Estimates for ideal, clean interfaces

cubic ThN(100) on top of tetragonal ZrO2(101) by ML-predicted r2SCAN+rVV10 (remark: this method failed a lab check: work of separation) → work of separation 1.54 J/m²
monoclinic In2Ge2O7(111) on top of tetragonal HfSiO4(110) by ML-predicted r2SCAN+rVV10 → work of separation 1.56 J/m²
TiO2(100) [P42/mnm] on top of monoclinic SnNb2O6(001) by ML-predicted r2SCAN+rVV10 → work of separation 0.6 J/m²
cubic SrMg(100) on top of cubic TmAu(110) by ML-predicted r2SCAN+rVV10 → work of separation 1.69 J/m²
cubic YZn(110) on top of hexagonal VB2(10-12) by ML-predicted r2SCAN+rVV10 → work of separation 3.57 J/m²
cubic Cu(110) on top of cubic PaAs(100) by ML-predicted r2SCAN+rVV10 → work of separation 2.21 J/m²
I4/mmm ZrAl3(001) on I4/mmm Ba2ZrS4(001) by ML-predicted r2SCAN+rVV10 (remark: this method failed a lab check: work of separation) → work of separation 0.81 J/m²
cubic Co2MnGe(110) on top of orthorhombic FeSe2(101) by ML-predicted r2SCAN+rVV10 (remark: this method failed a lab check: work of separation) → work of separation 2.03 J/m²